Values estimated by a neural network for known or invented materials (not simulated directly):

compound & theory & remark & conduction band offset E$_c$(insulator) − E$_c$(semiconductor) [eV] \\
\hline
a-LuTaO$_4$ on top of 1L WSe$_2$ & ML-r2SCAN with hybrid band edges & a learned potential made the glass; this method failed a lab check & 1.27 \\
a-Ga$_{0.6}$Zr$_{0.4}$O$_{1.7}$ on top of 1L MoTe$_2$ & ML-r2SCAN with hybrid band edges & a learned potential made the glass; this method failed a lab check & 0.70 \\
a-Zr$_{0.8}$Mg$_{0.2}$O$_{1.8}$ on top of 1L MoS$_2$ & ML-r2SCAN with hybrid band edges & a learned potential made the glass; this method failed a lab check & 2.27 \\
amorphous In0.6Zn0.4O1.3 on Si & ML-r2SCAN with hybrid band edges & a learned potential made the glass; this method failed a lab check & -1.48 \\
amorphous N2Mn2O7 on 4H-SiC & ML-r2SCAN with hybrid band edges & a learned potential made the glass; this method failed a lab check & 0.58 \\
amorphous Hf2Nd2O7 on Si & ML-r2SCAN with hybrid band edges & a learned potential made the glass; this method failed a lab check; 4f levels left out & 1.73 \\
a-B$_{0.7}$Ta$_{0.3}$O$_{1.8}$ on top of 4H-SiC & ML-r2SCAN with hybrid band edges & a learned potential made the glass; this method failed a lab check & 1.18 \\
a-Al$_{0.6}$P$_{0.4}$O$_{1.16}$N$_{0.5}$ on top of GaN & ML-r2SCAN with hybrid band edges & a learned potential made the glass; this method failed a lab check & 3.19 \\
a-Y$_{0.7}$Hf$_{0.3}$O$_{1.65}$ on top of GaN & ML-r2SCAN with hybrid band edges & a learned potential made the glass; this method failed a lab check & 1.56 \\
a-Er$_{0.7}$Sr$_{0.3}$O$_{1.35}$ on top of Ga$_2$AsSb & ML-r2SCAN with hybrid band edges & a learned potential made the glass; this method failed a lab check; 4f levels left out & 2.12 \\
a-Ti$_{0.6}$Si$_{0.4}$O$_2$ on top of 4H-SiC & ML-r2SCAN with hybrid band edges & a learned potential made the glass; this method failed a lab check & 0.41 \\
a-Al$_{0.5}$Sc$_{0.5}$O$_{0.91}$N$_{0.39}$ on top of 1L WS$_2$ & ML-r2SCAN with hybrid band edges & a learned potential made the glass; this method failed a lab check & 1.98 \\
a-Al$_{0.9}$Ta$_{0.1}$O$_{1.6}$ on top of InGaAs$_2$ & ML-r2SCAN with hybrid band edges & a learned potential made the glass; this method failed a lab check & 3.17 \\
amorphous Y1O1.09N0.27 on monolayer MoSe2 & ML-r2SCAN with hybrid band edges & a learned potential made the glass; this method failed a lab check & 2.53 \\
a-Sr$_{0.6}$Ta$_{0.4}$O$_{1.6}$ on top of 1L WSe$_2$ & ML-r2SCAN with hybrid band edges & a learned potential made the glass; this method failed a lab check & 2.71 \\
a-Hf$_{0.9}$N$_{0.1}$O$_{1.95}$ on top of 1L MoS$_2$ & ML-r2SCAN with hybrid band edges & a learned potential made the glass; this method failed a lab check & 2.16 \\
a-Hf$_{0.8}$Zr$_{0.2}$O$_2$ on top of SiGe$_3$ & ML-r2SCAN with hybrid band edges & a learned potential made the glass; this method failed a lab check & 2.23 \\
a-InO$_{1.09}$N$_{0.27}$ on top of GaN & ML-r2SCAN with hybrid band edges & a learned potential made the glass; this method failed a lab check & -1.59 \\
a-Hf$_{0.9}$Sn$_{0.1}$O$_2$ on top of GaN & ML-r2SCAN with hybrid band edges & a learned potential made the glass; this method failed a lab check & 1.29 \\
a-Al$_{0.5}$Si$_{0.5}$O$_{1.27}$N$_{0.32}$ on top of InGaAs$_2$ & ML-r2SCAN with hybrid band edges, after melting in r2SCAN & this method failed a lab check & 3.67 \\
a-Nb$_{0.6}$P$_{0.4}$O$_{2.5}$ on top of 4H-SiC & ML-r2SCAN with hybrid band edges & a learned potential made the glass; this method failed a lab check & 0.63 \\
amorphous Mg0.8Ga0.2O1.1 on GaN & ML-r2SCAN with hybrid band edges & a learned potential made the glass; this method failed a lab check & 0.73 \\
amorphous Pt0.6Hf0.4O2 on 4H-SiC & ML-r2SCAN with hybrid band edges, after melting in r2SCAN & this method failed a lab check & 0.29 \\
a-Hf$_{0.8}$Si$_{0.2}$O$_{1.22}$N$_{0.52}$ on top of Si & ML-r2SCAN with hybrid band edges & a learned potential made the glass; this method failed a lab check & 1.18 \\